Rough figures, taken from calculations and perturbed at random.

Within approximate DFT (r2SCAN), the acceptor ionization energy (0/-) for the C-Mg pair (C_N–Mg_B) in c-boron nitride comes to about 0.98 eV.
In the case of Te in place of Ge or Si at the interface of Si0.5Ge0.5 on Si(110) (1.19×10¹⁴ per cm²) (remark: the alloy is an ordered stand-in), the ΔE_seg (bulk Si → interface) from approximate DFT (r2SCAN) is 0.0 eV.
For the P-vacancy pair (P_Ge–V_O) in α-quartz germanium dioxide (remark: P_Ge–v_O(0) is lower with its parts further apart), the approximate hybrid DFT (HSE06) binding energy of the complex (> 0 is attractive) for neutral defects is 0.0 eV.
The per-defect segregation energy that approximate r2SCAN (Ansatz, on a learned potential's structure, mesh ang: 32) assigns to a Σ11(113) grain boundary in Cu with S for its roomy atom, in a 2-fold cell is about -0.3 eV.
For the unrelaxed W_sep for a largely disordered Ba3Al electrode on a-HfSiO4, with 4.5 interfacial O atoms per nm² (remark: a learned potential made the glass), the approximate DFT (r2SCAN) value is about 2.61 J m-2.
In the case of cubic GeTe(100) on a trirutile MgSb2O6(100) substrate, the conduction band lineup (film measured from the substrate) from approximate r2SCAN+rVV10 with HSE06 band edges is 0.95 eV.
For the S-S pair (S_C–S_C) in cubic diamond (carbon) (remark: S_C–S_C(+3) may not be converged), approximate hybrid DFT (HSE06) gives the binding energy of the complex (> 0 is attractive) for EF at the VBM as -4.2 eV.
If approximate hybrid DFT (HSE06) is used for C on O's site next to N on O's site in HfZrO4 (Pc, an ordered alloy) (remark: the host may rearrange around C_O–N_O(+7); C_O–N_O(+7) may not be converged; the host may rearrange around C_O(+6); C_O(+6) may not be converged; the host may rearrange around N_O(+7); N_O(+7) may not be converged; a level of C_O–N_O may be missing), the resulting binding energy of the complex (> 0 is attractive) for Fermi level at the host's own trapped hole's level is -4.41 eV.
The maximum E_saddle among steps that move the dopant for Se-vacancy-assisted migration of Se-site N in bulk 2H-tungsten diselenide (q=+1), according to approximate DFT (r2SCAN), is about 3.59 eV.
Entry for the Ga-on-Si substitution with 7 Ti and 2 Si neighbours in the film of the a-Ti0.50Si0.50-on-Si contact (site 8, sample 23): approximate r2SCAN (VASP, relaxed) energy change on segregation from the bulk = about -0.34 eV.
Our approximate hybrid DFT (HSE06) estimate of the binding energy of the complex (> 0 is attractive) for (W_In-V_In)^{0} from W_In^{3+} + V_In^{3-} for the W-vacancy pair (W_In–V_In) in bixbyite indium oxide (Ia-3) is about 3.9 eV.
The approximate r2SCAN+rVV10 with HSE06 band edges result for the conduction band lineup (top layer measured from the bottom layer) of a BiITe/GaS van der Waals heterostructure is -1.32 eV.
